At the ML-r2SCAN+rVV10 level, melt-quenched amorphous Ge-Te-In (37 at.% Te and 24 at.% In, balance Ge) (remark: a learned potential made the glass) shows an energy of formation of -0.1 eV atom⁻¹.
According to ML-r2SCAN+rVV10, melt-quenched amorphous Sn-Ge-Zn-Si-O (cation ratio Sn:Ge:Zn:Si = 31:31:26:12) (remark: a learned potential made the glass) has an energy of formation of -1.8 eV atom⁻¹.
According to ML-r2SCAN+rVV10, melt-quenched amorphous La₂₂.₈Sn₁₅.₂O₅₇.₁N₅ (remark: a learned potential made the glass) has an energy of formation of -2.8 eV atom⁻¹.
According to ML-r2SCAN+rVV10, melt-quenched amorphous Ta₂₆Y₁₁.₁O₂₅.₁N₃₇.₇ (remark: a learned potential made the glass) has an energy of formation of -2.2 eV atom⁻¹.
At the ML-r2SCAN+rVV10 level, amorphous Si41Ti36B23 oxide (remark: a learned potential made the glass) shows an energy of formation of -3.0 eV atom⁻¹.
According to ML-r2SCAN+rVV10, a-La$_{0.48}$Zr$_{0.4}$Al$_{0.12}$O$_x$N$_y$ (N/(N+O) = 0.22) (remark: a learned potential made the glass) has an energy of formation of -3.2 eV atom⁻¹.
According to ML-r2SCAN+rVV10, melt-quenched amorphous Si₁₉.₇Ta₁₁.₁Sc₅O₄₃N₂₁.₂ (remark: a learned potential made the glass) has an energy of formation of -2.4 eV atom⁻¹.
At the ML-r2SCAN+rVV10 level, amorphous Sb39Ge27S34 (remark: a learned potential made the glass) shows an energy of formation of 0.0 eV atom⁻¹.
According to ML-r2SCAN+rVV10, amorphous Nb33B32Si28La7 oxide (remark: a learned potential made the glass) has an energy of formation of -2.8 eV atom⁻¹.
At the ML-r2SCAN+rVV10 level, melt-quenched amorphous Y-Si-B-O (cation ratio Y:Si:B = 57:25:18) (remark: a learned potential made the glass) shows an energy of formation of -3.4 eV atom⁻¹.
At the ML-r2SCAN+rVV10 level, melt-quenched amorphous Zr₂₃.₈Y₁₆.₅O₃₄N₂₅.₆ (remark: a learned potential made the glass) shows an energy of formation of -2.8 eV atom⁻¹.
At the ML-DFT-r2SCAN level, a-Mo-Nb-Ti (22 at.% Nb and 20 at.% Ti, balance Mo) (remark: a learned potential made the glass) shows an energy of formation of 0.2 eV atom⁻¹.
According to ML-r2SCAN+rVV10, melt-quenched amorphous Hf-Al-Ta-O (cation ratio Hf:Al:Ta = 67:26:7) (remark: a learned potential made the glass) has an energy of formation of -3.6 eV atom⁻¹.
At the ML-r2SCAN+rVV10 level, melt-quenched amorphous Si₂₁.₄Mg₁₃.₇Zr₇.₇O₂₇.₄N₂₉.₇ (remark: a learned potential made the glass) shows an energy of formation of -2.1 eV atom⁻¹.
At the ML-r2SCAN+rVV10 level, amorphous Bi55Ta23Mo22 oxide (remark: a learned potential made the glass) shows an energy of formation of -2.1 eV atom⁻¹.
According to ML-r2SCAN+rVV10, amorphous Hf63Zn25Sc12 oxide (remark: a learned potential made the glass) has an energy of formation of -3.3 eV atom⁻¹.
At the ML-r2SCAN+rVV10 level, melt-quenched amorphous Hf-Al-O (cation ratio Hf:Al = 83:17) (remark: a learned potential made the glass) shows an energy of formation of -3.7 eV atom⁻¹.
According to ML-r2SCAN+rVV10, melt-quenched amorphous Ge₂TeSe (remark: a learned potential made the glass) has an energy of formation of 0.0 eV atom⁻¹.
According to ML-r2SCAN+rVV10, melt-quenched amorphous Ta-Y-Ti-O (cation ratio Ta:Y:Ti = 86:11:3) (remark: a learned potential made the glass) has an energy of formation of -3.1 eV atom⁻¹.
At the ML-r2SCAN+rVV10 level, amorphous Sb17Ge20S63 (remark: a learned potential made the glass) shows an energy of formation of -0.3 eV atom⁻¹.
According to ML-r2SCAN+rVV10, melt-quenched amorphous Hf-Ta-O (cation ratio Hf:Ta = 81:19) (remark: a learned potential made the glass) has an energy of formation of -3.6 eV atom⁻¹.
According to ML-r2SCAN+rVV10, amorphous B96Ge4 oxynitride with 49% N (remark: a learned potential made the glass) has an energy of formation of -1.6 eV atom⁻¹.
At the ML-r2SCAN+rVV10 level, melt-quenched amorphous Al-Zr-Si-O (cation ratio Al:Zr:Si = 47:28:25) (remark: a learned potential made the glass) shows an energy of formation of -3.3 eV atom⁻¹.
According to ML-r2SCAN+rVV10, melt-quenched amorphous B-Nb-Ta-O (cation ratio B:Nb:Ta = 52:31:17) (remark: a learned potential made the glass) has an energy of formation of -2.7 eV atom⁻¹.
According to ML-r2SCAN+rVV10, melt-quenched amorphous La₃₇.₂Ca₆.₁O₄₆.₅N₁₀.₂ (remark: a learned potential made the glass) has an energy of formation of -3.1 eV atom⁻¹.
According to ML-r2SCAN+rVV10, melt-quenched amorphous Zr₁₉.₄Te₁₆.₅O₄₈.₇N₁₅.₄ (remark: a learned potential made the glass) has an energy of formation of -2.2 eV atom⁻¹.
At the ML-DFT-r2SCAN level, a-Ta-Ti-Si (15 at.% Ti and 15 at.% Si, balance Ta) (remark: a learned potential made the glass) shows an energy of formation of -0.1 eV atom⁻¹.
According to ML-r2SCAN+rVV10, amorphous Y38Nb31Hf16Zr15 oxide (remark: a learned potential made the glass) has an energy of formation of -3.5 eV atom⁻¹.
At the ML-r2SCAN+rVV10 level, melt-quenched amorphous Ge-Ca-P-O (cation ratio Ge:Ca:P = 73:17:10) (remark: a learned potential made the glass) shows an energy of formation of -2.0 eV atom⁻¹.
According to ML-r2SCAN+rVV10, melt-quenched amorphous Te-As-Ge-Se (21 at.% As, 20 at.% Ge and 8 at.% Se, balance Te) (remark: a learned potential made the glass) has an energy of formation of 0.1 eV atom⁻¹.
According to ML-DFT-r2SCAN, a-Mo-Cu-Al (32 at.% Cu and 26 at.% Al, balance Mo) (remark: a learned potential made the glass) has an energy of formation of 0.1 eV atom⁻¹.
At the ML-r2SCAN+rVV10 level, amorphous Y66Hf14La12Se8 oxide (remark: a learned potential made the glass) shows an energy of formation of -3.7 eV atom⁻¹.